# Approximate values from a learned model for real and hypothetical materials (not first-principles results)

We ran ML-r2SCAN on Pt9Ag17Sn in R3m and found that its bulk modulus B is 147 GPa. We ran ML-r2SCAN with HSE06 band edges on nitrogen substituting for oxygen (N_{O}) in Li₅TaO₅ in C2/m (remark: further charges may be stable) and found that its transition level ε(0/+) measured from the VBM is 1.29 eV. We ran ML-r2SCAN on Ba3Zr on amorphous ZrO2 (remark: a learned potential made the glass; this method failed a lab check) and found that its EWF is 3.55 eV. We ran ML-r2SCAN on Zr₆Be₄Cu₃P in Pmm2 and found that its estimated band-gap energy is 0.00 eV. We ran ML-r2SCAN+U and HSE06 on In₂OF₃ in Imma and found that its clamped-ion dielectric permittivity ε(∞) is 3.26. We ran ML-r2SCAN on Ba₂Y₇Bi₇As₂Pt₃₆ in Fmm2 and found that its bulk modulus B is 132 GPa. We ran ML-r2SCAN on Si in dilute solid solution in silver (Ag) in P6₃/mmc and found that its enthalpy of solution from the pure element is 0.79 eV. We ran ML-r2SCAN+rVV10 with HSE06 band edges on KrF₂(112) on top of SrCaSn(100) and found that its valence band offset ΔEv (positive if lower in the substrate) is -3.16 eV. We ran ML-HSE06 on potassium permanganate (KMnO₄) in P2₁/c and found that its estimated band-gap energy is 3.31 eV. When TlRuS₄ in P6̄m2 is calculated with ML-rev-vdW-DF2, the estimated band-gap energy is 0.00 eV. When BaMgO₂ in Cm is calculated with ML-DD-RSH-CAM with spin-orbit coupling, the estimated band-gap energy is 5.96 eV. We ran ML-HSE06 with spin–orbit coupling on Al0.5625Ga0.4375Sb/In0.3125Al0.0625Ga0.625As on In0.875Al0.125As(001) (remark: this method failed a lab check) and found that its conduction band offset ΔEc (positive if lower in the first layer) is -1.08 eV.